cubic ZrC(100)/monoclinic Al2Ge2O7(110) interface by ML-r2SCAN+rVV10 (remark: this method failed a lab check) -> ideal work of separation 1.04 J/m2
orthorhombic Ag3 Co3 Cu3 O16 V3 (space group Aea2, No. 41) by ML-r2SCAN+U -> effective mass of electrons 8.6 m_e